compound & symmetry & system & method & remark & result \\
\hline
WSi2(110)/1L SnS2 junction & - & - & ML-r2SCAN+rVV10 with HSE06 band edges & this method failed a lab check & Schottky barrier height for electrons 0.37 eV \\
amorphous La0.62Ga0.32Nb0.06O1.56 & - & - & ML-r2SCAN with HSE06's shift & a learned potential made the glass; this method failed a lab check & estimated Tauc bandgap Eg 4.77 eV \\
PtTe/1L GaS junction & - & - & ML-r2SCAN+rVV10 with HSE06 band edges & this method failed a lab check & Schottky barrier height for electrons 1.18 eV \\
MgCrF6 & R-3 & - & ML-PBEsol+U & - & static dielectric constant 6.30 \\
monolayer WSe2 on CoSi2(110) & - & - & ML-r2SCAN+rVV10 & - & work per unit area to rigidly separate the interface 0.51 J/m^2 \\
Pm-3n V3Ge(100) on P42/nmc HfO2(101) & - & - & ML-r2SCAN+rVV10 & this method failed a lab check & interfacial work of separation 2.13 J/m^2 \\
Cs2Rb2MgBr6 & P21/c & at 300 K & ML-r2SCAN+rVV10 & - & isotopically pure lattice thermal conductivity 0.305 W m-1 K-1 \\
CaFe4V2O12 & P63/mmc & - & ML-r2SCAN+U & - & B0 137 GPa \\
BaSr2GaAs3 & Cmce & - & ML-r2SCAN+rVV10 & - & electron band mass 0.42 m_e \\
Hf8ZrW7Au16 & P1 & - & ML-DFT (r2SCAN) & - & heat of formation -0.31 eV/atom \\
LiRh2Si2 & P4/mbm & - & ML-DFT (r2SCAN) & - & resistivity ρ at 300 K 24.3 μΩ·cm \\
CeP & Fm-3m & (100) surface & ML-RPBE & - & hydrogen adsorption energy calculated with the RPBE functional 0.52 eV \\
Ta4Al4Ga9Sb3Se16 & P-3m1 & - & ML-hybrid DFT (HSE06) & - & estimated bandgap energy 0.63 eV \\
Ta2Co6B & Fm-3m & - & ML-DFT (r2SCAN) & - & B0 265 GPa \\
FeBIr2Au(023) surface & Cmcm & - & ML-DFT (r2SCAN) & - & work function Φ 5.13 eV \\
CeSc2Ru6Rh4(001) surface & Pmna & - & ML-DFT (r2SCAN) & - & work function Φ 3.44 eV \\
V2OCl4 & P2 & - & ML-r2SCAN+U & - & hole effective mass 9.6 m_e \\
RbTbS2(10-14) deposited on CdAs2(110) & - & - & ML-r2SCAN+rVV10 & this method failed a lab check & interfacial work of separation 0.59 J/m^2 \\
amorphous La0.6Al0.26Te0.14O1.57 & - & - & ML-r2SCAN+rVV10 & a learned potential made the glass & Young's modulus of elasticity 76 GPa \\
Ga2SbP & P-4m2 & - & ML-hybrid DFT (HSE06) & - & electronic dielectric constant 11.5 \\
amorphous Sr51Si43Y6 oxynitride with 22% N & - & - & ML-DFT (r2SCAN) & a learned potential made the glass & ΔEf -2.76 eV/atom \\
TmIn3(110)/TiO2(100) (P42/mnm) interface & - & - & ML-r2SCAN+rVV10 with HSE06 band edges & this method failed a lab check; 4f levels left out & Schottky barrier height for electrons 0.42 eV \\
zirconium monosilicide (ZrSi) & Pnma & (210) facet & ML-r2SCAN+rVV10 & - & work function Φ 4.18 eV \\
La4Y2O9 & P21/c & - & ML-DFT (r2SCAN) & - & estimated bandgap energy 4.35 eV \\
V2C(110)/RbLaSe2(10-14) interface, lattice match 2 & - & - & ML-r2SCAN+rVV10 with HSE06 band edges & this method failed a lab check & Schottky barrier height for electrons 0.38 eV \\
MnP2Se4 & Pnma & (100) surface & ML-DFT (r2SCAN) & - & ionization potential (IP) 5.20 eV \\
AcB3O6 & C2/c & - & ML-DFT (r2SCAN) & - & B0 119 GPa \\
ZrRu contact to 3C-SiC(110) & - & - & ML-r2SCAN with HSE06 band edges & this method failed a lab check & Schottky barrier height for electrons 0.47 eV \\
La12Ni6Sb & Im-3 & - & ML-DFT (r2SCAN) & - & heat of formation -0.33 eV/atom \\
Zr3CaN & Pm-3m & neutral nitrogen-site vacancy (V_N), N-rich & ML-DFT (r2SCAN) & - & formation energy E_f 4.43 eV \\
InYN2 & Pmc21 & - & ML-DFT (r2SCAN) & - & electron band mass 0.230 m_e \\
SrGd2O4(100)/Si(111) interface, lattice match 2 & - & - & ML-r2SCAN+rVV10 with HSE06 band edges & 4f levels left out & valence band discontinuity ΔEv (positive if higher in SrGd2O4) -2.33 eV \\